Machine-learning estimates, not calculations

| crystal | space group | system | method | remark | result |
|---|---|---|---|---|---|
| baddeleyite-type hafnia | - | As_Hf-Ta_Hf associate | surrogate HSE06 hybrid DFT | shallow levels aren't counted | E(2-/3-) - E_VBM 5.07 eV |
| silicon-I | - | C_i-Li_i associate | ML-predicted HSE06 hybrid DFT | shallow levels aren't counted | E(0/-) - E_VBM 1.05 eV |
| tetragonal rutile tin dioxide | - | Mg_Sn-Cr_i associate | estimated HSE06 hybrid DFT | shallow levels aren't counted | E(+/0) - E_VBM 2.42 eV |
| cubic Y2O3 | Ia-3 | As on Y's site next to interstitial Be | ML-estimated HSE06 hybrid DFT | shallow levels aren't counted | E(2+/0) - E_VBM 3.35 eV |
| corundum (aluminum oxide) | - | Co_i-Mn_i associate | ML-estimated HSE06 hybrid DFT | shallow levels aren't counted | E(+/0) - E_VBM 6.39 eV |
| cubic BN (boron nitride) | F-43m | Mg_B-Nb_B associate | ML-predicted HSE06 hybrid DFT | shallow levels aren't counted | E(+/0) - E_VBM 3.45 eV |
| tungstenite (tungsten disulfide) | P63/mmc | F_S-Zn_W associate | surrogate HSE06 hybrid DFT | shallow levels aren't counted | E(-/2-) - E_VBM 0.86 eV |
| cubic CaF2 (calcium fluoride) | Fm-3m | F_Ca-Si_Ca associate | ML-predicted HSE06 hybrid DFT | shallow levels aren't counted | E(3-/4-) - E_VBM 8.56 eV |
| monoclinic ordered Hf0.5Zr0.5O2 | Pc | Ge_Zr-La_Hf associate, ordered alloy structure | surrogate HSE06 hybrid DFT | shallow levels aren't counted | E(+/0) - E_VBM 0.67 eV |
| cubic gallium arsenide | - | Co_i-Li_i associate | surrogate HSE06 hybrid DFT | shallow levels aren't counted | E(2+/0) - E_VBM 1.26 eV |
| α-quartz silica | P3221 | P_O-Zr_Si associate | surrogate HSE06 hybrid DFT | shallow levels aren't counted | E(0/-) - E_VBM 4.03 eV |
| wurtzite GaN | P63mc | Mg on Ga's site next to a vacancy of N | surrogate HSE06 hybrid DFT | shallow levels aren't counted | E(2+/0) - E_VBM 0.77 eV |
| 4H-silicon carbide | P63mc | Mg_Si-Li_i associate | ML-HSE06 hybrid DFT | shallow levels aren't counted | E(0/-) - E_VBM 0.68 eV |
| bixbyite indium(III) oxide | Ia-3 | N_O-Ti_In associate | ML-HSE06 hybrid DFT | shallow levels aren't counted | E(4+/3+) - E_VBM 0.88 eV |
| β-gallium(III) oxide | C2/m | Mo_Ga-Mo_Ga associate | ML-predicted HSE06 hybrid DFT | shallow levels aren't counted | E(2+/+) - E_VBM 2.72 eV |
| cuprite (copper(I) oxide) | - | N_O-Li_i associate | surrogate HSE06 hybrid DFT | shallow levels aren't counted | E(+/0) - E_VBM 0.01 eV |